compound; symmetry; system; method; result
fcc nickel; -; (111) surface plane; ML-r2SCAN meta-GGA; H adsorption energy (r2SCAN) -0.56 eV
Pd3Rh; Immm; (001) surface plane; ML-r2SCAN meta-GGA; E_ads of CO (r2SCAN) -1.98 eV
fcc magnesium metal; -; (210) surface plane; ML-r2SCAN meta-GGA; O adsorption energy (r2SCAN) -2.24 eV
Ra3In2Ga2N6; Pm; (102) surface plane; ML-RPBE; H adsorption energy (RPBE) -0.91 eV
Ba3Zr2C6; I4/mmm; (103) surface plane; an ML model of the study of adsorption in HSE06 (starting from r²SCAN+rVV10's structures); adsorption energy E_ads of CO calculated with the HSE06 hybrid functional -2.04 eV
Mn3Al; P4/mmm; (001) surface plane; ML-RPBE; O adsorption energy (RPBE) -1.26 eV
ZrCuGa; Pnma; (210) surface plane; ML-RPBE; ΔE_ads(OH) at the RPBE level -1.27 eV
Ti5Ge2SbOsRu5; P3m1; (11-20) surface plane; ML-RPBE; ΔE_ads(OOH) at the RPBE level 2.17 eV
bismuth(III) oxide; P-3m1; (0001) surface plane; an ML model of the study of adsorption in HSE06+D4 (starting from r²SCAN's structures); HSE06+D4 adsorption energy of fluorine 1.35 eV
Hf3NbC4; Pm-3m; (100) surface plane; ML-r2SCAN meta-GGA; H adsorption energy (r2SCAN) -0.28 eV
Hf2NbPb; P42/mmc; (104) surface plane; ML-RPBE; H adsorption energy (RPBE) -1.00 eV
Zr18V2O41; P-1; (1-10) surface plane; an ML model of the study of adsorption in HSE06+D4 (starting from r²SCAN+rVV10's structures); HSE06+D4 adsorption energy of hydrogen -0.97 eV
Ho4GaSbS9; Aea2; (010) surface plane; an ML model of the study of adsorption in HSE06 (starting from r²SCAN's structures); Ead of N using HSE06 1.44 eV
C11H9FN2O3; P-1; (011) surface plane; an ML model of the study of adsorption in HSE06+D4 (starting from r²SCAN's structures); HSE06+D4 adsorption energy of oxygen 2.73 eV
PtBe7Sn8As16; I-4; (102) surface plane; ML-r2SCAN meta-GGA; H adsorption energy (r2SCAN) -0.60 eV
Li2Be4SiP2; I4/mmm; (114) surface plane; an ML model of the study of adsorption in HSE06 (starting from r²SCAN's structures); Ead of H using HSE06 0.23 eV